Properties predicted by machine learning

We ran ML-r2SCAN+rVV10 with HSE06 band edges on Ti on V's site in VO(PO4) (space group P4/n) (remark: further charges may be stable) and found that its transition level ε(+/0) measured from the VBM is 0.63 eV.

When a Tb-on-Ca substitution in calcium selenide (space group Fm3̄m, No. 225) is calculated with ML-HSE06 (remark: further charges may be stable; 4f levels left out), the transition level ε(+/0) measured from the VBM is 2.98 eV.

When Ti on Ga's site in Ga2O3 (space group C2/m) is calculated with ML-HSE06 (remark: further charges may be stable), the transition level ε(+/0) measured from the VBM is 3.48 eV.

When a Ge vacancy defect in Ba₂Ge (space group Pnma, No. 62) is calculated with ML-r2SCAN with HSE06 band edges (remark: further charges may be stable), the transition level ε(+/0) measured from the VBM is 0.32 eV.

When a Fe-on-Si substitution in SrSiN₂ (space group Cmce, No. 64) is calculated with ML-HSE06 (remark: further charges may be stable), the transition level ε(+/0) measured from the VBM is 0.59 eV.

We ran ML-HSE06 on H on O's site in In7GaO12 (space group C2/c) (remark: further charges may be stable) and found that its transition level ε(+/0) measured from the VBM is 2.66 eV.

We ran ML-HSE06 on a Ba-on-Cs substitution in CsDyS₂ (space group R3̄m, No. 166) (remark: further charges may be stable; 4f levels left out) and found that its transition level ε(+/0) measured from the VBM is 3.00 eV.

When an Ag-on-Mg substitution in Li₆MgCl₈ (space group Fm3̄m, No. 225) is calculated with ML-r2SCAN with HSE06 band edges (remark: further charges may be stable), the transition level ε(+/0) measured from the VBM is 1.38 eV.

We ran ML-r2SCAN with HSE06 band edges on a Se-on-P substitution in Na₃BeZn₂P₃ (space group Cmcm, No. 63) (remark: further charges may be stable) and found that its transition level ε(+/0) measured from the VBM is 1.79 eV.

We ran ML-HSE06 on antisite S on the Zn sublattice in ordered Mg₀.₈Zn₀.₂S (space group R3m, No. 160) (remark: further charges may be stable) and found that its transition level ε(+/0) measured from the VBM is 0.86 eV.

We ran ML-HSE06 on a Cl-on-O substitution in PZT 50/50 (space group P4mm, No. 99) (remark: further charges may be stable) and found that its transition level ε(+/0) measured from the VBM is 2.85 eV.

When O vacancy in Sn2SiO6 (space group P21) is calculated with ML-HSE06 (remark: further charges may be stable), the transition level ε(+/0) measured from the VBM is 2.48 eV.

We ran ML-HSE06 on interstitial Sr in Ra5SrO6 (space group C2/m) (remark: further charges may be stable) and found that its transition level ε(+/0) measured from the VBM is 3.30 eV.

We ran ML-DD-RSH-CAM on an O vacancy defect in cesium cadmium nitrite (space group R3, No. 146) (remark: further charges may be stable) and found that its transition level ε(+/0) measured from the VBM is 3.37 eV.

We ran ML-HSE06 on interstitial S in Mg₂GeS₄ (space group I4̄, No. 82) (remark: further charges may be stable) and found that its transition level ε(+/0) measured from the VBM is 0.75 eV.

We ran ML-HSE06 on a Tb-on-Hg substitution in MgHg₂BeSe₄ (space group I4̄, No. 82) (remark: further charges may be stable; 4f levels left out) and found that its transition level ε(+/0) measured from the VBM is 1.69 eV.

When an O vacancy defect in barium germanate (space group C2, No. 5) is calculated with ML-DD-RSH-CAM (remark: further charges may be stable), the transition level ε(+/0) measured from the VBM is 3.80 eV.

We ran ML-HSE06 on a La-on-Sr substitution in Sr₅Ga₆O₁₄ (space group P2₁/c, No. 14) (remark: further charges may be stable) and found that its transition level ε(+/0) measured from the VBM is 4.81 eV.

We ran ML-r2SCAN with HSE06 band edges on a Nd-on-Ca substitution in calcium metavanadate (space group C2/m, No. 12) (remark: further charges may be stable; 4f levels left out) and found that its transition level ε(+/0) measured from the VBM is 3.49 eV.

We ran ML-HSE06 on an Al-on-Zn substitution in ordered Mg₀.₅Zn₀.₅O (space group Pmc2₁, No. 26) (remark: further charges may be stable) and found that its transition level ε(+/0) measured from the VBM is 3.82 eV.

When a Rh-on-O substitution in ordered Ba₀.₂₅Sr₀.₇₅O (space group Cmmm, No. 65) is calculated with ML-HSE06 (remark: further charges may be stable), the transition level ε(+/0) measured from the VBM is 1.67 eV.

We ran ML-HSE06 on a La-on-Ca substitution in Ca₃GeO (space group Pm3̄m, No. 221) (remark: further charges may be stable) and found that its transition level ε(+/0) measured from the VBM is 0.42 eV.

When a Ce-on-Ga substitution in Ga₂GeO₄F₂ (space group R3, No. 146) is calculated with ML-DD-RSH-CAM (remark: further charges may be stable), the transition level ε(+/0) measured from the VBM is 4.48 eV.

We ran ML-r2SCAN with HSE06 band edges on a Fe-on-Ga substitution in AgZn₂GaO₄ (space group I4̄2m, No. 121) (remark: further charges may be stable) and found that its transition level ε(+/0) measured from the VBM is 0.71 eV.

When a Ca-on-O substitution in barium oxide (space group P6₃/mmc, No. 194) is calculated with ML-r2SCAN with HSE06 band edges (remark: further charges may be stable), the transition level ε(+/0) measured from the VBM is 3.08 eV.

When Sc on Mg's site in MgSc2Se4 (space group Fd-3m) is calculated with ML-HSE06 (remark: further charges may be stable), the transition level ε(+/0) measured from the VBM is 2.01 eV.

When a Si-on-Al substitution in strontium dialuminate (space group C2/c, No. 15) is calculated with ML-HSE06 (remark: further charges may be stable), the transition level ε(+/0) measured from the VBM is 5.53 eV.

When an As-on-Ge substitution in Y₄GeO₈ (space group Pnma, No. 62) is calculated with ML-HSE06 (remark: further charges may be stable), the transition level ε(+/0) measured from the VBM is 3.00 eV.

We ran ML-HSE06 on a N-on-O substitution in Ca₃P₄O₁₃ (space group C2/c, No. 15) (remark: further charges may be stable) and found that its transition level ε(+/0) measured from the VBM is 0.29 eV.

We ran ML-r²SCAN on F vacancy in KBa2HF6 (space group Fm-3m) (remark: further charges may be stable) and found that its transition level ε(+/0) measured from the VBM is 6.62 eV.

We ran ML-HSE06 on a F vacancy defect in Ca₂BN₂F (space group Pnma, No. 62) (remark: further charges may be stable) and found that its transition level ε(+/0) measured from the VBM is 2.62 eV.

We ran ML-HSE06 on a Tb-on-Sr substitution in Sr₃B₂S₆ (space group C2/c, No. 15) (remark: further charges may be stable; 4f levels left out) and found that its transition level ε(+/0) measured from the VBM is 2.67 eV.